Estimates for ideal, clean interfaces

- film of ThN(111) on NiSi(001): ML-estimated r2SCAN+rVV10 work of separation 3.34 J/m²